Estimates for ideal, clean interfaces

fluorite-type SrF2(111)/Al(001) interface
functional: ML-r2SCAN+rVV10
remark: this method failed a lab check: a work of adhesion's change between two substrates
work of separation: 0.4 J m⁻²

GeAsSe(001) covered by LiTl(110)
functional: ML-r2SCAN+rVV10
remark: this method failed a lab check: work of separation
work of separation: 0.6 J m⁻²

TiAl(110) covered by ScB2(11-20)
functional: ML-r2SCAN+rVV10
work of separation: 3.4 J m⁻²

P3221 SiO2(10-10) on P3121 GaPO4(0001)
functional: ML-r2SCAN+rVV10
work of separation: 2.4 J m⁻²

MgB4(100) covered by Al(100)
functional: ML-r2SCAN+rVV10
remark: this method failed a lab check: work of separation
work of separation: 1.3 J m⁻²

K3OI(110) covered by GeSe(001)
functional: ML-r2SCAN+rVV10
work of separation: 0.3 J m⁻²

P-6m2 WC(11-20) on Cmcm Pd3Te2(021)
functional: ML-r2SCAN+rVV10
work of separation: 2.9 J m⁻²

LaNi2(100) covered by TmAu(100)
functional: ML-r2SCAN+rVV10
work of separation: 2.9 J m⁻²

InS(010) covered by Ta5N6(0001)
functional: ML-r2SCAN+rVV10
remark: this method failed a lab check: work of separation
work of separation: 2.4 J m⁻²

monazite-type LaPO4(010)/Cu(001) interface
functional: ML-r2SCAN+rVV10
remark: this method failed a lab check: a work of adhesion's change between two substrates
work of separation: 0.7 J m⁻²

Im-3m W(100) on P42/mnm RuO2(110)
functional: ML-r2SCAN+rVV10
work of separation: 5.3 J m⁻²

Sr(001) on C(0001) (graphite structure)
functional: ML-r2SCAN+rVV10
remark: this method failed its lab check
work of separation: 0.7 J m⁻²

Pnma CaSc2O4(001) on P42/mmc PtS(110)
functional: ML-r2SCAN+rVV10
work of separation: 1.4 J m⁻²

N-terminated ε-Fe2N-type Ta2N(11−21)/Al(001) interface
functional: ML-r2SCAN+rVV10
remark: this method has passed no lab check, and failed one on pairs that react
work of separation: 2 J m⁻²

Rb2SnCl6(110) covered by TiRu(100)
functional: ML-r2SCAN+rVV10
remark: this method failed a lab check: work of separation
work of separation: 1.9 J m⁻²

SrCO3(101) covered by SrCl2(110)
functional: ML-r2SCAN+rVV10
work of separation: 0.6 J m⁻²